an ML model of a learned potential gives amorphous La60Si40 oxynitride with 39% N a mass density ρ$_m$ of 5.22 g/cm^3.
ML-r²SCAN+rVV10 predicts that Bi(0001) on B-ended Ta2B(001) (CuAl2 structure) (remark: this method failed a lab check) has a work of separation W$_{sep}$ of 1.30 J/m².
ML-r²SCAN+U gives K$_3$MoCl$_6$ (tripotassium hexachloromolybdate) (No. 14) an E$_f$ of -1.90 eV per atom.
ML-r2SCAN gives the (131) Al$_2$Pd$_8$Se surface (No. 12) a workfunction of 4.82 eV.
ML-r²SCAN+rVV10 predicts that hexagonal WS$_2$(0001) on rhombohedral NaHoS$_2$(0001) (remark: this method failed a lab check) has a work of separation W$_{sep}$ of 0.30 J/m².
ML-r²SCAN+rVV10 gives Cd$_2$Na$_2$Se$_2$S (No. 49) an E$_f$ of -0.97 eV per atom.
ML-r2SCAN predicts that Sr4SnS4O10 (P1) has an average linear thermal expansion coefficient at 300 K of 15.3 ppm/°C.
ML-r2SCAN gives β-Ga$_2$O$_3$(-201) with a Ta$_5$Si$_3$ overlayer an interfacial energy of 0.28 J/m².
ML-r²SCAN, quasi-harmonic to first order predicts that Cu$_2$CoFe$_9$ (No. 71) has a r2SCAN-calculated average linear thermal expansivity at T = 300 K of 11.5 ppm/°C.
ML-r2SCAN predicts that Nb$_2$MoO$_8$ (No. 198) has a clamped-ion permittivity ε$_∞$ computed with the r2SCAN functional of 4.25.
ML-r²SCAN+rVV10 predicts that melt-quenched amorphous Ta$_{0.85}$Si$_{0.15}$O$_{2.43}$ (remark: a learned potential made the glass) has a material density of 6.69 g/cm^3.
ML-r2SCAN gives BiPd$_2$Mg (No. 123) an ω$_p$ of 5.89 eV.
ML-r2SCAN gives CaAsGaO$_5$ (No. 15) an electron effective mass m* of 0.38 m0.
ML-r²SCAN+rVV10 gives $\mathrm{v_{O}}^{0}$ in K$_2$Si$_2$C$_{12}$O$_{12}$·2H$_2$O (No. 14) (O-rich) a formation energy of 3.41 eV.
ML-r²SCAN with HSE06's shift predicts that melt-quenched amorphous S$_{0.79}$Ga$_{0.14}$In$_{0.07}$ (remark: a learned potential made the glass; this method failed a lab check) has a predicted optical band gap (Tauc) of 1.97 eV.
ML-r²SCAN+rVV10 with HSE06 band edges predicts that P42/mnm MoO2(101) on P-6m2 GaSe(0001) (remark: this method failed a lab check) has an n-type Schottky barrier of 0.18 eV.